# Neural-network predictions

| Formula | Symmetry | System | Functional | Remark | Result |
|---|---|---|---|---|---|
| triclinic C17H13BF2As2O | P-1 | - | ML-DFT-HSE06 | - | predicted bandgap 3.37 eV |
| Mo(110)/single-layer Bi2Se3 junction | - | - | ML-r²SCAN+rVV10 | - | work of separation without relaxation 4.78 J/m^2 |
| In0.25Ga0.75Sb/Al0.5In0.5Sb on AlSb(110) | - | - | ML-HSE06+SOC | this method failed a lab check | band offset VBM(first layer) − VBM(second layer) 0.12 eV |
| amorphous Ti0.9In0.1O1.95/single-layer MoSe2 heterojunction | - | - | ML-r²SCAN with hybrid band edges | a learned potential made the glass; this method failed a lab check | conduction band offset (insulator relative to the semiconductor) 0.06 eV |
| tetragonal SnO2(100) covered by rhombohedral AgScO2(01-12) | - | - | ML-r²SCAN+rVV10 with HSE06 band edges | - | band offset VBM(film) − VBM(substrate) 1.55 eV |
| HoAG (Ho3Al5O12) | - | - | ML-DFT-r2SCAN | - | orientation-averaged linear expansion coefficient α(300 K) 6.5 ppm/K |
| monoclinic KYI4 | C2/c | (110)-oriented surface | ML-r²SCAN+rVV10 | - | ionization potential 6.14 eV |
| orthorhombic Li2B3ON3 | Pmm2 | (010)-oriented surface | ML-DFT-r2SCAN | - | ionization potential 3.38 eV |
| orthorhombic MgInF5·2H2O | Imma | - | ML-r²SCAN+U | - | enthalpy of formation -2.30 eV per atom |
| hexagonal SrPt4B | P6/mmm | - | ML-DFT-r2SCAN | - | enthalpy of formation -0.68 eV per atom |
| tetragonal Al4GeSb2S | I-42m | - | ML-DFT-r2SCAN | - | εs 12.4 |
| trigonal Ba2MgH6 | P-3m1 | (01-11)-oriented surface | ML-DFT-r2SCAN | - | ionization potential 4.96 eV |
| ZnS0.1875Te0.8125/GaAs0.375Sb0.625 on InP(001) | - | - | ML-HSE06+SOC | this method failed a lab check | band offset VBM(first layer) − VBM(second layer) -0.66 eV |
| tetragonal MgNi4P2 | P4_2/mnm | (100)-oriented surface | an ML model of the study of adsorption in HSE06 (starting from r²SCAN's structures) | - | CO adsorption energy (HSE06) -1.69 eV |
| amorphous 67.3La2O3–14.5Nb2O5–18.2HfO2 (mol%) | - | - | ML-r²SCAN+rVV10 | a learned potential made the glass | density 6.35 g/cm^3 |
| tetragonal Li2BaPa2O7 | I4/mmm | - | ML-DFT-r2SCAN | - | conduction-band effective mass 19.4 mₑ |